Estimates, from a fitted model

ML-estimated enthalpy of formation [eV/atom]
Cu3Sc is -0.22
Ga2Rh is -0.57
NdLuO3 is -3.8
Al1.2V0.8Fe2 is -0.29
NiAg3BF8 is -2.0
FeTeO4 is -1.4
ZrGePd2 is -0.8
CaPbO3 is -2.0
La8Si9 is -0.80
DyTl3 is -0.33
Zn2Ga2W2O11 is -2.1
FeH2 is 0.00
B3Au is 0.15
YI5 is -1.0
CuP2F12 is -2.6
Sr2SiSe4 is -1.6
Fe85Ge15 is -0.07
Tl6Mo10O33 is -1.8
SnPd3Pb2Se6 is -0.42
ZnPd3 is -0.36
Bi3Ir is -0.13
Rh3C5 is 0.29
Br9Na5Sn is -1.5
scandium bismuthide (ScBi) is -0.9